Surrogate-model predictions (not first-principles results)

AgNbO3/BiAl0.5Y0.5O3 heterojunction on a (001) SrTiO3 substrate; an ML model of a dielectric-dependent hybrid+SOC (remark: this method failed a lab check); conduction-band offset (second layer minus the first layer) 1.08 eV
NaSbO<sub>3</sub>/BiGaO<sub>3</sub> heterojunction grown on La<sub>0.5</sub>Y<sub>0.5</sub>ScO<sub>3</sub>(001); an ML model of a dielectric-dependent hybrid+SOC (remark: this method failed a lab check); conduction-band offset (second layer minus the first layer) 1.72 eV
KNbO<sub>3</sub>/Y<sub>x</sub>Bi<sub>1−x</sub>ScO<sub>3</sub> (x = 0.5) heterojunction grown on Ba<sub>0.5</sub>Pb<sub>0.5</sub>TiO<sub>3</sub>(001); an ML model of a dielectric-dependent hybrid+SOC (remark: this method failed a lab check); conduction-band offset (second layer minus the first layer) 2.15 eV
KTaO<sub>3</sub>/La<sub>x</sub>Y<sub>1−x</sub>ScO<sub>3</sub> (x = 0.5) heterojunction grown on KTaO<sub>3</sub>(001); an ML model of a dielectric-dependent hybrid+SOC (remark: this method failed a lab check); conduction-band offset (second layer minus the first layer) 2.65 eV
SrSnO<sub>3</sub>/La<sub>x</sub>Y<sub>1−x</sub>LuO<sub>3</sub> (x = 0.5) heterojunction grown on CaTiO<sub>3</sub>(001); an ML model of a dielectric-dependent hybrid+SOC (remark: this method failed a lab check); conduction-band offset (second layer minus the first layer) 3.01 eV
KTa<sub>x</sub>Sb<sub>1−x</sub>O<sub>3</sub> (x = 0.25)/PbTi<sub>x</sub>Ge<sub>1−x</sub>O<sub>3</sub> (x = 0.75) heterojunction grown on AgNbO<sub>3</sub>(001); an ML model of a dielectric-dependent hybrid+SOC (remark: this method failed a lab check); conduction-band offset (second layer minus the first layer) 0.83 eV
β-AlGaO<sub>3</sub>/β-Ga<sub>2</sub>O<sub>3</sub> heterojunction grown on β-Al<sub>0.25</sub>In<sub>0.25</sub>Ga<sub>1.5</sub>O<sub>3</sub>(010); an ML model of a dielectric-dependent hybrid+SOC (remark: this method failed a lab check); conduction-band offset (second layer minus the first layer) -1.05 eV
β-AlIn0.5Ga0.5O3/β-Al0.5In0.5GaO3 on β-Al0.25Ga1.75O3(−201); an ML model of a dielectric-dependent hybrid+SOC (remark: this method failed a lab check); conduction-band offset (second layer minus the first layer) -0.19 eV